Estimates for ideal, clean interfaces

Task: estimate the ML-estimated r2SCAN+rVV10 result for TiAl3(112)/BaPdS2(010) (remark: this method failed a lab check: work of separation).
Answer: work of separation 1.17 J/m²

Q: What does ML-estimated r2SCAN+rVV10 give for P63/mmc Lu(0001) on R-3m RbYS2(11-20) (remark: this method failed a lab check: work of separation)?
A: The work of separation is 1.27 J/m².

Task: estimate the ML-estimated r2SCAN+rVV10 result for P-3m1 HfTe2(0001) on R-3m CsICl2(10-11) (remark: this method failed a lab check: work of separation).
Answer: work of separation 0.19 J/m²

Q: What does ML-estimated r2SCAN+rVV10 give for YB12(111)/Ti2AlC(0001)?
A: The work of separation is 8.38 J/m².

Task: estimate the ML-estimated r2SCAN+rVV10 result for Fm-3m Cu(110) on P6/mmm MgB2(10-10).
Answer: work of separation 4.02 J/m²

Q: What does ML-estimated r2SCAN+rVV10 give for OsSi(100)/Ta3I7(001)?
A: The work of separation is 0.93 J/m².

Q: What does ML-estimated r2SCAN+rVV10 give for TmTl(111)/ilmenite-type CaSnO3(0001) (remark: this method failed a lab check: work of separation)?
A: The work of separation is 1.98 J/m².

Q: What does ML-estimated r2SCAN+rVV10 give for LaPO4(001) with an Al(001) overlayer (remark: this method failed a lab check: a work of adhesion's change between two substrates)?
A: The work of separation is 0.68 J/m².